Learned estimates of DFT results (not first-principles results):

CdMgTe (31.25% Cd)/MgTe heterojunction on a (001) CdTe substrate by ML-HSE06+SOC (remark: this method failed a lab check) -> hole barrier from the first layer into the second 0.2 eV
In0.25Al0.75Sb/In0.8125Al0.1875Sb on In0.5Al0.5Sb(110) by ML-HSE06+SOC (remark: this method failed a lab check) -> hole barrier from the first layer into the second -0.3 eV
SiGe (90.625% Ge)/SiGe (9.375% Ge) heterojunction on a (110) Si0.5Ge0.5 substrate by ML-HSE06+SOC (remark: this method failed a lab check) -> hole barrier from the first layer into the second 0.7 eV
SiGe (31.25% Ge)/SiGe (21.875% Ge) heterojunction on a (001) Ge substrate by ML-HSE06+SOC (remark: this method failed a lab check) -> hole barrier from the first layer into the second 0.0 eV
Al0.0625Ga0.9375As0.4375Sb0.5625/AlAsSb (87.5% Sb) heterojunction on a (001) GaSb substrate by ML-HSE06+SOC (remark: this method failed a lab check) -> hole barrier from the first layer into the second 0.4 eV
Ge/InP heterojunction on a (001) InAs0.625P0.375 substrate by ML-HSE06+SOC (remark: this method failed a lab check) -> hole barrier from the first layer into the second 1.0 eV
InAsSb (6.25% Sb)/Al0.5Ga0.5As0.1875Sb0.8125 heterojunction on a (001) InP substrate by ML-HSE06+SOC (remark: this method failed a lab check) -> hole barrier from the first layer into the second -0.3 eV
In0.8125Ga0.1875As0.3125P0.6875/In0.75Al0.0625Ga0.1875As on GaSb(001) by ML-HSE06+SOC (remark: this method failed a lab check) -> hole barrier from the first layer into the second -0.1 eV